Estimated by a model fitted to DFT

Compound	Symmetry	Case	Method	Result
C	Fd-3m	O on C's site next to interstitial Mn	ML-DFT-HSE06	pair binding energy for (O<sub>C</sub>-Mn<sub>i</sub>) (q = +1) formed from O<sub>C</sub> (q = 0) + Mn<sub>i</sub> (q = +1) (positive means attraction) 4.29 eV
monoclinic hafnium dioxide	No. 14	Sc-N pair (Sc<sub>Hf</sub>–N<sub>i</sub>)	ML-estimated DFT-HSE06	pair binding energy for (Sc<sub>Hf</sub>-N<sub>i</sub>) (q = -4) formed from Sc<sub>Hf</sub> (q = -1) + N<sub>i</sub> (q = -3) (positive means attraction) -0.44 eV
wurtzite GaN	P63mc	Si on Ga's site next to a vacancy of Ga	estimated DFT-HSE06	pair binding energy for neutral defects (positive means attraction) 2.66 eV
rutile TiO2	P42/mnm	Se on O's site next to interstitial Ti	surrogate DFT-HSE06	pair binding energy for (Se<sub>O</sub>-Ti<sub>i</sub>) (q = 0) formed from Se<sub>O</sub> (q = 0) + Ti<sub>i</sub> (q = 0) (positive means attraction) 0.21 eV
4H-silicon carbide	No. 186	Sb-Sn pair (SbSi–SnSi)	ML-DFT-HSE06	pair binding energy for Fermi level in the middle of the gap (positive means attraction) -0.13 eV
diamond-cubic Ge	Fd-3m	Al on Ge's site next to Te on Ge's site	ML-DFT-HSE06	pair binding energy for (Al<sub>Ge</sub>-Te<sub>Ge</sub>) (q = +1) formed from Al<sub>Ge</sub> (q = -1) + Te<sub>Ge</sub> (q = +2) (positive means attraction) 0.84 eV
monoclinic zirconium oxide	No. 14	Fe-La pair (FeZr–LaZr)	ML-predicted DFT-HSE06	pair binding energy for (Fe<sub>Zr</sub>-La<sub>Zr</sub>) (q = +2) formed from Fe<sub>Zr</sub> (q = +1) + La<sub>Zr</sub> (q = +1) (positive means attraction) 0.56 eV
zinc blende cadmium telluride	-	Br-Br pair (BrTe–BrTe)	ML-DFT-HSE06	pair binding energy for Fermi level in the middle of the gap (positive means attraction) -0.14 eV